Machine-learning estimates, not calculations

crystal; space group; case; theory; remark; result
hafnon, HfSiO4; -; Cu on Hf's site next to Ta on Hf's site; ML-estimated HSE06; shallow levels aren't counted; transition level above valence band (0/-1) 1.73 eV
hexagonal La2O3; -; C on O's site next to Mo on La's site; ML-HSE06; shallow levels aren't counted; depth of the +1/0 level below the CBM 2.13 eV
bixbyite Y2O3; -; interstitially diffusing Na, q = +1; ML-r2SCAN; -; long-range migration barrier 1.41 eV
wurtzite AlN; -; Te-on-N substitution with one As atom in place of a host N atom as its nearest neighbour; estimated HSE06; shallow levels aren't counted; thermodynamic charge transition level (0/-1) from the valence band 5.45 eV
diamond (C); -; extra Cr atom between lattice sites directly beside the S-on-C substitution; estimated HSE06; shallow levels aren't counted; thermodynamic +1/0 level above the valence band 3.18 eV
bixbyite Sc2O3; -; Hf on Sc's site next to interstitial Na; ML-HSE06; shallow levels aren't counted; thermodynamic charge transition level (0/-1) from the valence band 5.68 eV
wurtzite ZnO; -; Cu on Zn's site next to interstitial Cr; surrogate HSE06; shallow levels aren't counted; +2/+1 thermodynamic level (from VBM) 1.15 eV
alpha-SnO; -; strontium replacing a tin atom beside a C_O substitution; ML-HSE06; -; binding energy (Fermi level at the valence band's top) 0.41 eV
wurtzite GaN; P63mc; S_N substitution beside substitutional Cu on the Ga sublattice; ML-predicted HSE06; -; pair binding energy (Cu_Ga(0) + S_N(+1) → Cu_Ga–S_N(+1)) 0.54 eV
polar orthorhombic HfO2; -; -1 state of the P_O-V_O pair; ML-estimated r2SCAN; -; energy barrier for diffusion (excluding formation) 2.82 eV
low quartz (SiO2); -; interstitial F atom and one Li atom in an interstitial position on neighbouring sites; ML-HSE06; -; complex binding energy with E_F at mid-gap 1.49 eV
alpha-quartz GeO2; -; complex of substitutional aluminum on the germanium sublattice and a chlorine atom at an interstitial site; surrogate HSE06; shallow levels aren't counted; transition level for -1/-2 relative to the VBM 4.46 eV
β-Ga2O3; -; nearest-neighbour pair of a single Cr interstitial and Se on the O sublattice; ML-estimated HSE06; shallow levels aren't counted; energy of the +1/0 transition above the valence band top 3.69 eV
crystalline InGaZnO4, with Ga and Zn ordered in rows; -; vacancy of Ga next to a vacancy of In; ML-estimated HSE06; -; pair binding energy for a Fermi level at the valence band's top 1.03 eV
InP; -; W interstitial with charge +6, zinc-blende; estimated r2SCAN; -; energy barrier for diffusion (excluding formation) 2.58 eV
zinc-blende GaAs; -; Ti replacing a Ga atom beside substitutional O on the As sublattice; ML-predicted HSE06; -; pair binding energy for a Fermi level at the conduction band's bottom 0.75 eV